* Ti₂Nb₂Ir (space group I4/mmm): ML-DFT (r2SCAN) imaginary dielectric function ε_2 (interband only) at 1.25 eV 45.1
* As5Pt3 (space group Cmmm): ML-DFT (r2SCAN) imaginary dielectric function ε_2 (interband only) at 1.25 eV 22.3
* YSc₃Al₈Cr₂ (space group I4₁/a): ML-DFT (r2SCAN) imaginary dielectric function ε_2 (interband only) at 1.25 eV 30.4
* DyPt₂Ge₂ (space group I4/mmm): ML-DFT (r2SCAN) imaginary dielectric function ε_2 (interband only) at 1.25 eV 19.8
* Hf₃Ta₃BeRh₉ (space group P4/mmm): ML-DFT (r2SCAN) imaginary dielectric function ε_2 (interband only) at 1.25 eV 22.8
* Sc₄AuNSb (space group Cmcm): ML-DFT (r2SCAN) imaginary dielectric function ε_2 (interband only) at 1.25 eV 19.7
* HfCaAuFe (space group F4̄3m): ML-DFT (r2SCAN) imaginary dielectric function ε_2 (interband only) at 1.25 eV 22.8
* YSc₂Ru₉ (space group R3̄m): ML-DFT (r2SCAN) imaginary dielectric function ε_2 (interband only) at 1.25 eV 53.5
* SrCa11Ag (space group C2/m): ML-DFT (r2SCAN) imaginary dielectric function ε_2 (interband only) at 1.25 eV 12.1
* Ca2CuGa7 (space group P4mm): ML-DFT (r2SCAN) imaginary dielectric function ε_2 (interband only) at 1.25 eV 21.4
* MgCa6 (space group R-3m): ML-DFT (r2SCAN) imaginary dielectric function ε_2 (interband only) at 1.25 eV 10.1
* Sr₂Ag₄Al₃ (space group Fmmm): ML-DFT (r2SCAN) imaginary dielectric function ε_2 (interband only) at 1.25 eV 30.9
* Y₆SiAs₂Co₃ (space group C2/m): ML-r2SCAN+rVV10 imaginary dielectric function ε_2 (interband only) at 1.25 eV 20.8
* Ni₈In₂P (space group Immm): ML-DFT (r2SCAN) imaginary dielectric function ε_2 (interband only) at 1.25 eV 33.3
* Ca2Pd6Lu (space group Fm-3m): ML-DFT (r2SCAN) imaginary dielectric function ε_2 (interband only) at 1.25 eV 20.5
* VRhAl₂ (space group Pm): ML-DFT (r2SCAN) imaginary dielectric function ε_2 (interband only) at 1.25 eV 26.7